Surrogate-model predictions for known or invented materials (not first-principles results):

Within ML-r²SCAN and r²SCAN+rVV10, ordered SiSe0.5S0.5 [Pmc2_1] is found to have an ε_s of 12.2. Al35NbN36 [P3m1] was studied in ML-r²SCAN, where its ε_s equals 8.8. Within ML-r²SCAN, Cd3Ga3NbSi2O14 [P321] is found to have an ε_s of 17.6. Within ML-r²SCAN, NiTiO3 [R3c] is found to have an ε_s of 22.6. LiSrVF6 [P-31c] was studied in ML-r²SCAN, where its ε_s equals 7.3. Within ML-r²SCAN, BaB2Si2O8 [P4/m] is found to have an ε_s of 7.6. SrGe4O9 [P321] was studied in ML-r²SCAN, where its ε_s equals 12.7. Within ML-r²SCAN and HSE06, In2CaRuO6 [Cm] is found to have an ε_s of 14.9. Within ML-r²SCAN, RaHfTe2O7 [C2] is found to have an ε_s of 18.8. Within ML-r²SCAN and r²SCAN+rVV10, InSbO3 [Cmc2_1] is found to have an ε_s of 15.6. Within ML-r²SCAN+rVV10, RbHg2Cl5 [P2_1/m] is found to have an ε_s of 12.7. SbO3 [C2/m] was studied in ML-r²SCAN+rVV10 and HSE06, where its ε_s equals 7.1. Within ML-r²SCAN, CaP2O6 [Pnma] is found to have an ε_s of 6.7. Within ML-r²SCAN, C14H14INO [P2_1] is found to have an ε_s of 4.00. MgBa4O8 [R-3m] was studied in ML-r²SCAN+U, with HSE06's ε∞, where its ε_s equals 19.5. ScAl2N3 [P-3m1] was studied in ML-r²SCANh, where its ε_s equals 26.3. SbS2 [C2/m] was studied in ML-r²SCAN and r²SCAN+rVV10, where its ε_s equals 86. Within ML-r²SCAN, Cd5OS4 [I-4m2] is found to have an ε_s of 9.9. Within ML-r²SCANh, PbTmCuSe3 [Pmm2] is found to have an ε_s of 38.1. Na2ScAlSe4 [I-4] was studied in ML-r²SCAN and r²SCAN+rVV10, where its ε_s equals 7.7. Within ML-r²SCAN+U and PBEsol+U, CuFe2SbSe4 [P-1] is found to have an ε_s of 27.1. NaSc2TaO6 [R-3] was studied in ML-PBE0, where its ε_s equals 14.3. K2Sc2ZrTe6 [C2/m] was studied in ML-r²SCAN and r²SCAN+rVV10, where its ε_s equals 17.3. Within ML-r²SCAN, BaSe [P63mc] is found to have an ε_s of 10.0. Within ML-r²SCAN and r²SCAN+rVV10, Sr2AuP [P21/m] is found to have an ε_s of 19.7. CuGaTeSe [Cc] was studied in ML-r²SCAN and r²SCAN+rVV10, where its ε_s equals 12.8. Co2InBiO6 [R3] was studied in ML-r²SCAN, where its ε_s equals 23.1. CsLi2IrI6 [P2_1/m] was studied in ML-r²SCANh, where its ε_s equals 8.4. Within ML-r²SCAN, NbVInBiO8 [P-1] is found to have an ε_s of 30.1. Within ML-HSE06, Li2Cd2O3 [C2/m] is found to have an ε_s of 11.5. LiBiZnO4 [Imma] was studied in ML-r²SCAN, where its ε_s equals 12.2. Within ML-r²SCAN and r²SCAN+rVV10, Cu2AuPS4 [I-42m] is found to have an ε_s of 12.5.